Within ML-DFT (r2SCAN), Ca7HgMo8O32 (P-1) (remark: without LO-TO splitting) is found to have a top optical phonon of 943 cm⁻¹.
Within ML-r²SCAN+rVV10, CuZrTe$_2$ (Pmn2$_1$) (remark: without LO-TO splitting) is found to have a top optical phonon of 213 cm⁻¹.
Ge$_{24}$N$_{31}$H (I4/m) was studied in ML-r²SCANh (remark: without LO-TO splitting), where its top optical phonon equals 1284 cm⁻¹.
Within ML-r²SCAN+U, Sr$_2$CoInO$_5$ (Cmc2$_1$) (remark: without LO-TO splitting) is found to have a top optical phonon of 659 cm⁻¹.
Within ML-r²SCAN+rVV10, C4H2Ag2O4 (P21/c) (remark: without LO-TO splitting) is found to have a top optical phonon of 3028 cm⁻¹.
MgZnTi2O6 (R3) was studied in ML-r²SCANh (remark: without LO-TO splitting), where its top optical phonon equals 739 cm⁻¹.
Within ML-r²SCAN+rVV10, CdSbAs2PPt (Imm2) (remark: without LO-TO splitting) is found to have a top optical phonon of 366 cm⁻¹.
Within ML-r²SCAN+rVV10, K$_3$Na$_2$SnP$_3$ (Cmce) (remark: without LO-TO splitting) is found to have a top optical phonon of 314 cm⁻¹.
CaAl$_2$O$_4$ (Pnma) was studied in ML-r²SCAN+rVV10 (remark: without LO-TO splitting), where its top optical phonon equals 786 cm⁻¹.
TlGeSbO$_6$ (P312) was studied in ML-r²SCAN0 (remark: without LO-TO splitting), where its top optical phonon equals 730 cm⁻¹.
Within ML-r²SCAN+rVV10, KSbF$_4$ (P2$_1$/c) (remark: without LO-TO splitting) is found to have a top optical phonon of 564 cm⁻¹.
ZnTa$_2$O$_6$ (P321) was studied in ML-r²SCAN+U (remark: without LO-TO splitting), where its top optical phonon equals 895 cm⁻¹.
ReZn$_7$ (Fm$\bar{3}$m) was studied in ML-DFT (r2SCAN) (remark: without LO-TO splitting), where its top optical phonon equals 229 cm⁻¹.
Within ML-DFT (r2SCAN), CuNbSe2 (P63/mmc) (remark: without LO-TO splitting) is found to have a top optical phonon of 325 cm⁻¹.
Zr$_3$AlC (Cmcm) was studied in ML-DFT (r2SCAN) (remark: without LO-TO splitting), where its top optical phonon equals 555 cm⁻¹.
Within ML-r²SCAN+rVV10, Y$_2$Th$_4$SnSe$_{12}$ (P$\bar{1}$) (remark: without LO-TO splitting) is found to have a top optical phonon of 201 cm⁻¹.
Within ML-r²SCAN+rVV10, BaTl$_4$Se$_7$ (Pc) (remark: without LO-TO splitting) is found to have a top optical phonon of 218 cm⁻¹.
Within ML-DFT (r2SCAN), La$_5$Ti$_4$RuO$_{18}$ (R3) (remark: without LO-TO splitting) is found to have a top optical phonon of 800 cm⁻¹.
Within ML-DFT (r2SCAN), FeCo$_2$Zn (P4$_2$/m) (remark: without LO-TO splitting) is found to have a top optical phonon of 287 cm⁻¹.
Within ML-DFT (r2SCAN), SrY$_4$Si$_3$O$_{13}$ (P6$_3$) (remark: without LO-TO splitting) is found to have a top optical phonon of 1034 cm⁻¹.
NbV2Ni6Pd2Se18 (F-43m) was studied in ML-r²SCAN+rVV10 (remark: without LO-TO splitting), where its top optical phonon equals 335 cm⁻¹.
Within ML-r²SCAN+U, MgMoF$_6$ (R$\bar{3}$) (remark: without LO-TO splitting) is found to have a top optical phonon of 641 cm⁻¹.
NaSrAs (P4/nmm) was studied in ML-DFT (r2SCAN) (remark: without LO-TO splitting), where its top optical phonon equals 201 cm⁻¹.
MgAgInF$_6$ (Pbcn) was studied in ML-DFT (r2SCAN) (remark: without LO-TO splitting), where its top optical phonon equals 548 cm⁻¹.
CrNbO$_4$ (P$\bar{1}$) was studied in ML-HSEsol (remark: without LO-TO splitting), where its top optical phonon equals 857 cm⁻¹.
Within ML-r²SCAN+D4, CuNbO4 (Imma) (remark: without LO-TO splitting) is found to have a top optical phonon of 866 cm⁻¹.
Within ML-r²SCAN+rVV10, K$_2$C$_2$O$_4$ (P2$_1$/c) (remark: without LO-TO splitting) is found to have a top optical phonon of 1655 cm⁻¹.
Within ML-DFT (r2SCAN), Ba$_6$Lu$_2$W$_3$O$_{18}$ (R$\bar{3}$m) (remark: without LO-TO splitting) is found to have a top optical phonon of 866 cm⁻¹.
Mn$_{12}$Tl$_2$As$_6$S$_{19}$ (P6$_3$mc) was studied in ML-DFT (r2SCAN) (remark: without LO-TO splitting), where its top optical phonon equals 373 cm⁻¹.
Co$_{25}$FeO$_{39}$ (P1) was studied in ML-r²SCAN+U (remark: without LO-TO splitting), where its top optical phonon equals 713 cm⁻¹.
Ba$_2$Hf$_3$O$_8$ (C2/m) was studied in ML-PBE0 (remark: without LO-TO splitting), where its top optical phonon equals 663 cm⁻¹.
LiV3Ti2O6 (P21/c) was studied in ML-r²SCAN+U (remark: without LO-TO splitting), where its top optical phonon equals 612 cm⁻¹.